Machine-learning estimates, not calculations

{"compound": "rutile stannic oxide", "space_group": "No. 136", "system": "Sn-site Ga neighboring Sn-site Mg (Ga_Sn–Mg_Sn)", "method": "surrogate HSE06 hybrid DFT", "remark": "shallow levels aren't counted", "(0/-) defect level above the top of the valence band [eV]": 1.02}
{"compound": "silicon (Si)", "system": "Ni interstitial defect neighboring a native Si interstitial (Ni_i–Si_i)", "method": "ML-estimated HSE06 hybrid DFT", "E_bind (Ni_i^× + Si_i^•• ⇌ (Ni_i–Si_i)^••, positive if bound) [eV]": 0.45}
{"compound": "zinc-blende Si0.5Ge0.5", "space_group": "No. 216", "system": "Ge-site B neighboring Ge-site Cd (B_Ge–Cd_Ge), ordered alloy", "method": "ML-predicted HSE06 hybrid DFT", "E_bind (neutral defects, positive if bound) [eV]": 0.34}
{"compound": "gallium(III) nitride (GaN)", "system": "antisite Ga on the N sublattice neighboring N-site P (Ga_N–P_N)", "method": "surrogate HSE06 hybrid DFT", "E_bind (Ga_N^•••• + P_N^× ⇌ (Ga_N–P_N)^••••, positive if bound) [eV]": 0.68}
{"compound": "magnesia (MgO)", "system": "migration of the Ti_Mg–V_Mg pair, charge state -2", "method": "ML-r2SCAN meta-GGA", "migration barrier [eV]": 2.39}
{"compound": "zinc-blende ZnS", "space_group": "F-43m", "system": "Re on Zn's site next to interstitial H", "method": "estimated HSE06 hybrid DFT", "E_bind (Fermi level in the middle of the gap, positive if bound) [eV]": 0.29}
{"compound": "gallium(III) arsenide (GaAs)", "system": "As-site Te neighboring a Cr interstitial defect (Te_As–Cr_i)", "method": "ML-estimated HSE06 hybrid DFT", "remark": "shallow levels aren't counted", "(2+/+) defect level above the top of the valence band [eV]": 0.57}
{"compound": "gallium antimonide (GaSb)", "system": "interstitial Pd (Pd_i) diffusion, charge state 0", "method": "surrogate r2SCAN meta-GGA", "migration barrier [eV]": 0.32}
{"compound": "beta-silicon nitride", "system": "Cr interstitial defect neighboring a Li interstitial defect (Cr_i–Li_i)", "method": "estimated HSE06 hybrid DFT", "E_bind (neutral defects, positive if bound) [eV]": 1.69}
{"compound": "sinoite (disilicon dinitride oxide)", "system": "Si-site Ge neighboring a Co interstitial defect (Ge_Si–Co_i)", "method": "ML-predicted HSE06 hybrid DFT", "E_bind (Ge_Si^× + Co_i′ ⇌ (Ge_Si–Co_i)′, positive if bound) [eV]": 2.07}
{"compound": "α-Al2O3", "space_group": "R-3c", "system": "Ca on Al's site next to interstitial O", "method": "estimated HSE06 hybrid DFT", "remark": "shallow levels aren't counted", "(+/0) defect level above the top of the valence band [eV]": 0.91}
{"compound": "zinc(II) oxide (ZnO)", "system": "Zn-site As neighboring Zn-site Re (As_Zn–Re_Zn)", "method": "estimated HSE06 hybrid DFT", "E_bind (As_Zn^• + Re_Zn^• ⇌ (As_Zn–Re_Zn)^••, positive if bound) [eV]": -0.1}
{"compound": "InGaZnO4", "space_group": "P2/m", "system": "Y migration by the interstitial mechanism, ordered crystalline, charge +3", "method": "ML-estimated r2SCAN meta-GGA", "migration barrier [eV]": 1.42}
{"compound": "4H-silicon carbide", "system": "C-site Cl neighboring C-site F (Cl_C–F_C)", "method": "estimated HSE06 hybrid DFT", "E_bind (Cl_C′ + F_C^× ⇌ (Cl_C–F_C)′, positive if bound) [eV]": 1.81}
{"compound": "monoclinic HfO2", "space_group": "P21/c", "system": "interstitial K next to interstitial N", "method": "ML-HSE06 hybrid DFT", "E_bind (K_i^• + N_i^• ⇌ (K_i–N_i)^••, positive if bound) [eV]": 0.06}
{"compound": "cubic yttrium(III) oxide", "space_group": "No. 206", "system": "O-site C neighboring Y-site Sc (C_O–Sc_Y)", "method": "estimated HSE06 hybrid DFT", "remark": "shallow levels aren't counted", "(4+/2+) defect level above the top of the valence band [eV]": 2.69}
{"compound": "zinc telluride (ZnTe)", "system": "H interstitial defect neighboring a Na interstitial defect (H_i–Na_i)", "method": "ML-estimated HSE06 hybrid DFT", "remark": "shallow levels aren't counted", "(2+/0) defect level above the top of the valence band [eV]": 0.71}
{"compound": "tetragonal hafnium orthosilicate (HfSiO4)", "space_group": "No. 141", "system": "interstitial Co (Co_i) diffusion, zircon-type, charge state +2", "method": "estimated r2SCAN meta-GGA", "migration barrier [eV]": 0.51}
{"compound": "monoclinic zirconium oxide", "space_group": "No. 14", "system": "Zr-site Ba neighboring Zr-site Mg (Ba_Zr–Mg_Zr)", "method": "ML-predicted HSE06 hybrid DFT", "remark": "shallow levels aren't counted", "(2-/4-) defect level above the top of the valence band [eV]": 2.48}
{"compound": "zinc(II) selenide (ZnSe)", "system": "migration of the C_Se–V_Se pair, charge state 0", "method": "ML-r2SCAN meta-GGA", "migration barrier [eV]": 1.93}
{"compound": "alpha-quartz silicon dioxide", "space_group": "No. 154", "system": "Si-site Sn neighboring a C interstitial defect (Sn_Si–C_i)", "method": "ML-estimated HSE06 hybrid DFT", "E_bind (neutral defects, positive if bound) [eV]": 1.06}
{"compound": "alpha-SnO", "space_group": "P4/nmm", "system": "As on O's site next to N on O's site", "method": "ML-estimated HSE06 hybrid DFT", "E_bind (As_O′ + N_O′ ⇌ (As_O–N_O)′′, positive if bound) [eV]": -0.19}
{"compound": "tetragonal titania (TiO2)", "space_group": "No. 136", "system": "interstitial Ni (Ni_i) diffusion, rutile, charge state 0", "method": "ML-predicted r2SCAN meta-GGA", "migration barrier [eV]": 0.53}
{"compound": "argutite (germanium oxide)", "system": "Ge-site Hf neighboring Ge-site Ni (Hf_Ge–Ni_Ge)", "method": "surrogate HSE06 hybrid DFT", "remark": "shallow levels aren't counted", "(0/-) defect level below the bottom of the conduction band [eV]": 2.44}